Machine-learning estimates for real and hypothetical materials (not calculations):

We ran ML-r2SCAN meta-GGA on Hf₈TaB₉Pd₃C₃ [P3̄m1] and found that its G is 143 GPa. We ran ML-r2SCAN+rVV10 with HSE06 band edges on the cubic Si(110)/tetragonal AgAlSe₂(101) interface and found that its barrier height for holes going from Si to AgAlSe₂ is 0.94 eV. We ran ML-HSE06 hybrid DFT on RhMnRbCl₆ [C2/c] and found that its predicted band-gap energy is 3.07 eV. When ZrNi2Si2 on Si(001), with segregated F is calculated with ML-r2SCAN with HSE06 band edges (remark: this method failed a lab check), the electron Schottky barrier is 0.52 eV. When ScTi2As3 [P-3m1] is calculated with ML-r2SCAN meta-GGA, the r2SCAN plasma frequency is 3.21 eV. We ran ML-r2SCAN meta-GGA on a-BiAlTeOx (Bi:Al:Te = 74:18:8) (remark: a learned potential made the glass) and found that its static dielectric constant is 22.5. We ran ML-r2SCAN meta-GGA on Al₂CrV₃C₂ [P3m1] and found that its predicted band-gap energy is 0.00 eV. When a-SiBN (atomic ratio Si:B:N = 32:21:47, mass density 2.576 g cm⁻³) is calculated with ML-r2SCAN+rVV10 (remark: a learned potential made the glass), the energy of formation from the elements is -0.82 eV/atom. We ran ML-HSE06 + SOC on the interface of In₀.₄₃₇₅Al₀.₅₆₂₅As₀.₇₅Sb₀.₂₅ with In₀.₃₇₅Al₀.₃₁₂₅Ga₀.₃₁₂₅As, (001) orientation, at the in-plane lattice constant of In₀.₂₅Al₀.₇₅As (remark: this method failed a lab check) and found that its barrier height for electrons going from In₀.₄₃₇₅Al₀.₅₆₂₅As₀.₇₅Sb₀.₂₅ to In₀.₃₇₅Al₀.₃₁₂₅Ga₀.₃₁₂₅As is -0.31 eV. We ran ML-r2SCAN+rVV10 on Zr3N2 [P-3m1] and found that its G is 99 GPa. We ran an ML model of a dielectric-dependent hybrid + SOC on the interface of KTa₀.₂₅Nb₀.₇₅O₃ with AgTaO₃, (001) orientation, at the in-plane lattice constant of SrTiO₃ (remark: this method failed a lab check) and found that its barrier height for electrons going from KTa₀.₂₅Nb₀.₇₅O₃ to AgTaO₃ is 0.80 eV. We ran ML-DFT (PBEsol) on LaGe₂ [I4/mmm] and found that its resistivity ρ at 300 K is 34.7 μΩ cm. We ran ML-r2SCAN meta-GGA on a neutral palladium monovacancy in AlPd₄ [P2₁3] (Pd-rich conditions) and found that its energy of formation is 1.23 eV. We ran ML-r2SCAN+rVV10 with HSE06 band edges on the rock-salt KF(100)/zircon-type ZrSiO₄(110) interface and found that its barrier height for holes going from KF to ZrSiO₄ is -1.19 eV. We ran ML-r2SCAN+rVV10 on double-layer TaNi₂TeGe (remark: this method failed a lab check) and found that its interfacial work of separation is 0.378 J/m^2. When amorphous Sn46Ge40Se14 oxide is calculated with ML-r2SCAN+rVV10 (remark: a learned potential made the glass), the mass density ρ_m is 5.18 g cm⁻³. When ZrSi2 on ZnO(10-10) is calculated with ML-r2SCAN meta-GGA, the interfacial energy per unit area (γ_int) is -1.49 J/m^2. We ran ML-r2SCAN+rVV10 with HSE06 band edges on P21/c NdS2(010) on R-3c GaF3(01-12) (remark: 4f levels left out) and found that its barrier height for holes going from NdS₂ to GaF₃ is 6.04 eV. We ran ML-r2SCAN+rVV10 with HSE06 band edges on 1L-WSSe (S side down) in contact with PdTe₂ (remark: this method failed a lab check) and found that its electron Schottky barrier is 0.77 eV. We ran ML-r2SCAN meta-GGA on the (101̄) surface plane of HfNa₂Se₃ [C2/m] and found that its ionisation energy is 5.44 eV. When the (302) surface plane of Mg₂Ni₇ [P2₁/c] is calculated with ML-r2SCAN meta-GGA, the vacuum work function is 4.29 eV. When Cd₅Ca₂Ba₇O₂₀ [R3̄m] is calculated with ML-r2SCAN+U, the bulk modulus B_0 is 91 GPa. We ran ML-r2SCAN meta-GGA on Np₃As₄ [I4̄3d] and found that its G is 50 GPa. When Zr(0001) bonded to tungsten carbide-type TaN(101̄0) is calculated with ML-r2SCAN+rVV10 (remark: this method failed a lab check), the ideal work of separation (W_sep) is 4.02 J/m^2.